Surrogate-model predictions

Compound & Symmetry & Case & Functional & Remark & Result \\
\hline
α-tin monoxide & - & defect pair of Cu at an interstitial site and Cu at an interstitial site & ML-estimated HSE & - & binding energy for Cu$_{i}^{•}$ + Cu$_{i}^{•}$ -> (Cu$_{i}$–Cu$_{i}$)$^{••}$ (positive = bound) 0.01 eV \\
aluminum arsenide & F$\bar{4}$3m & Au$_{i}$ migration, zinc-blende, singly positive & ML-estimated HSE & - & migration barrier 0.42 eV \\
zinc-blende gallium arsenide & - & defect pair of Cl at an interstitial site and W on the Ga site & ML-predicted HSE & shallow levels aren't counted & transition level ε(0/−1) measured down from the CBM 0.09 eV \\
cubic scandium oxide & - & defect pair of Na at an interstitial site and Be at an interstitial site & ML-HSE & - & binding energy for Be$_{i}^{×}$ + Na$_{i}$′ -> (Be$_{i}$–Na$_{i}$)′ (positive = bound) 0.77 eV \\
diamond cubic silicon & - & defect pair of Mn at an interstitial site and substitutional P & ML-estimated HSE & shallow levels aren't counted & transition level ε(+2/+1) measured from the VBM 0.54 eV \\
HfZrO4 & Pc & Mn on Zr's site next to Si on Hf's site, an ordered alloy & ML-predicted HSE & - & binding energy for Fermi level at the host's own trapped hole's level (positive = bound) 0.39 eV \\
zinc-blende indium phosphide & F$\bar{4}$3m & defect pair of Ga on the P site and Ca on the In site & ML-estimated HSE & - & binding energy for Fermi energy at the valence band edge (positive = bound) 1.58 eV \\
wurtzite gallium nitride & P6$_3$mc & defect pair of F on the N site and C on the Ga site & estimated HSE & - & binding energy for Fermi energy at the conduction band edge (positive = bound) 2.12 eV \\